Estimated by a model fitted to DFT

α-Al2O3, Ba in place of one Al atom paired with a V_O vacancy by ML-estimated HSE06 (remark: shallow levels aren't counted) → +3/+2 transition level relative to the CBM (downward) 7.92 eV